# ML estimates for known or invented materials (not first-principles results)

Within ML-HSE06 + spin-orbit coupling, In$_{0.3125}$Ga$_{0.6875}$P$_{0.875}$Sb$_{0.125}$/Ge$_{0.65625}$Si$_{0.34375}$, pseudomorphic on In$_{0.25}$Ga$_{0.75}$P(001) (remark: this method failed a lab check) is found to have a valence band offset E$_{v}$(In$_{0.3125}$Ga$_{0.6875}$P$_{0.875}$Sb$_{0.125}$) − E$_{v}$(Si$_{0.34375}$Ge$_{0.65625}$) of -0.3 eV.

Within ML-HSE06 + spin-orbit coupling, In$_{0.0625}$Al$_{0.0625}$Ga$_{0.875}$P/Ga$_{0.1875}$Al$_{0.8125}$As, pseudomorphic on GaAs(001) (remark: this method failed a lab check) is found to have a valence band offset E$_{v}$(In$_{0.0625}$Al$_{0.0625}$Ga$_{0.875}$P) − E$_{v}$(Al$_{0.8125}$Ga$_{0.1875}$As) of 0.1 eV.

Within ML-HSE06 + spin-orbit coupling, Hg0.4375Zn0.5625Te/GaSb on Hg0.25Zn0.75Te(001) (remark: this method failed a lab check) is found to have a valence band offset E$_{v}$(Hg$_{0.4375}$Zn$_{0.5625}$Te) − E$_{v}$(GaSb) of -0.4 eV.

Al$_{0.5}$In$_{0.5}$As/Al$_{0.75}$In$_{0.25}$P, pseudomorphic on GaAs(001) was studied in ML-HSE06 + spin-orbit coupling (remark: this method failed a lab check), where its valence band offset E$_{v}$(In$_{0.5}$Al$_{0.5}$As) − E$_{v}$(In$_{0.25}$Al$_{0.75}$P) equals 0.7 eV.

In0.125Ga0.875As0.25Sb0.75/In0.1875Al0.8125Sb on InP(001) was studied in ML-HSE06 + spin-orbit coupling (remark: this method failed a lab check), where its valence band offset E$_{v}$(In$_{0.125}$Ga$_{0.875}$As$_{0.25}$Sb$_{0.75}$) − E$_{v}$(In$_{0.1875}$Al$_{0.8125}$Sb) equals 0.1 eV.

In$_{0.0625}$Ga$_{0.9375}$As$_{0.0625}$Sb$_{0.9375}$/Al$_{0.5625}$In$_{0.4375}$Sb, pseudomorphic on InP(110) was studied in ML-HSE06 + spin-orbit coupling (remark: this method failed a lab check), where its valence band offset E$_{v}$(In$_{0.0625}$Ga$_{0.9375}$As$_{0.0625}$Sb$_{0.9375}$) − E$_{v}$(In$_{0.4375}$Al$_{0.5625}$Sb) equals 0.1 eV.

Within ML-HSE06 + spin-orbit coupling, GaSb/CdS0.9375Te0.0625 on InP(001) (remark: this method failed a lab check) is found to have a valence band offset E$_{v}$(GaSb) − E$_{v}$(CdS$_{0.9375}$Te$_{0.0625}$) of 1.9 eV.

AlSb/In$_{0.5}$Al$_{0.5}$As$_{0.625}$Sb$_{0.375}$, pseudomorphic on GaSb(001) was studied in ML-HSE06 + spin-orbit coupling (remark: this method failed a lab check), where its valence band offset E$_{v}$(AlSb) − E$_{v}$(In$_{0.5}$Al$_{0.5}$As$_{0.625}$Sb$_{0.375}$) equals 0.1 eV.

GaP$_{0.9375}$As$_{0.0625}$/Al$_{0.375}$In$_{0.625}$As, pseudomorphic on Al$_{0.375}$Ga$_{0.625}$P(001) was studied in ML-HSE06 + spin-orbit coupling (remark: this method failed a lab check), where its valence band offset E$_{v}$(GaAs$_{0.0625}$P$_{0.9375}$) − E$_{v}$(In$_{0.625}$Al$_{0.375}$As) equals -0.7 eV.

Within ML-HSE06 + spin-orbit coupling, In0.1875Ga0.8125As/Hg0.0625Zn0.9375Se0.875Te0.125 on InP(001) (remark: this method failed a lab check) is found to have a valence band offset E$_{v}$(In$_{0.1875}$Ga$_{0.8125}$As) − E$_{v}$(Hg$_{0.0625}$Zn$_{0.9375}$Se$_{0.875}$Te$_{0.125}$) of 0.6 eV.

Within ML-HSE06 + spin-orbit coupling, InP$_{0.1875}$As$_{0.8125}$/In$_{0.5625}$Ga$_{0.4375}$As$_{0.1875}$Sb$_{0.8125}$, pseudomorphic on GaSb(001) (remark: this method failed a lab check) is found to have a valence band offset E$_{v}$(InAs$_{0.8125}$P$_{0.1875}$) − E$_{v}$(In$_{0.5625}$Ga$_{0.4375}$As$_{0.1875}$Sb$_{0.8125}$) of -0.7 eV.

Ga$_{0.0625}$Al$_{0.9375}$Sb/Al$_{0.625}$Ga$_{0.375}$As$_{0.375}$Sb$_{0.625}$, pseudomorphic on GaSb(001) was studied in ML-HSE06 + spin-orbit coupling (remark: this method failed a lab check), where its valence band offset E$_{v}$(Al$_{0.9375}$Ga$_{0.0625}$Sb) − E$_{v}$(Al$_{0.625}$Ga$_{0.375}$As$_{0.375}$Sb$_{0.625}$) equals 0.0 eV.